Estimates, from a fitted model

Columns: ML-estimated band-gap energy [electronvolts]; ML-estimated Vickers hardness [HV]; ML-estimated Young modulus [GPa]; ML-estimated highest Γ-point phonon frequency [THz]
Sr0.5Ca0.5C2N2O2 = 4.84 406 74 51
In1.9Cu0.1O3 = 3.12 861 164 20
Si0.02Sn0.98Te2 = 0.32 97 34.9 6.8
RbNbS2O7 = 3.77 300 42.8 34
Te10SF7 = 1.64 133 24.7 14
KCu2BCl2O3 = 2.96 317 39.7 39
EuZnGeSe4 = 2.15 225 49.4 8.3
K3Bi2Br9 = 2.63 46.6 17.5 5.7
Cs0.9Rb0.1YS2 = 3.87 221 68 8.6
BaMg2P2O8 = 7.27 477 99 35
cobaltic chloride = 2.27 180 35.1 11
AgNdSnTe4 = 0.47 172 40.6 5.3
Ge0.1Pb0.87Se0.9S0.13 = 0.38 66 55 3.5
CuYb5O8 = 3.71 907 159 20
SrGeS3 (Pnma) = 2.93 250 50.1 13
ordered Zn0.5Hg1.5TeBr2 = 2.29 61 24.2 7.6
Ba0.06Zn1.94BHO4 = 3.86 510 75 72
CuFe0.2Cr0.8O2 = 2.70 720 144 22
YScGe2O7 = 5.52 823 154 28
Cu0.1Ag0.9PtAsS2 = 0.88 172 70 12
CsLaSe2 = 3.20 144 48.0 4.8
SrAsSe = 1.29 291 60 7.5
C0.8B0.2 = 2.82 5453 631 46
BaErCuTe3 = 1.34 185 52 4.9
CaMg1.85Zn0.15P2 = 2.13 496 102 10.0
Li0.8Zn0.2Ge1.95Ga0.05N3 = 3.62 1402 216 26
TiCuH2O4 = 2.78 549 116 73
Ba2Ag0.99Pd0.01Si3 = 0.15 381 78 13
Mo0.17W0.83S2 = 2.09 709 103 14
GeNBr = 3.71 382 53 27
NbAgS2O7 = 3.01 365 66 35
Zn0.95Cd0.05Te = 2.23 117 59 5.6